Approximate values from a learned model for possibly hypothetical materials (not first-principles results)

1. Na6Hf8Hg2O21 [R-3]: ML-r²SCAN rigidity modulus 50 GPa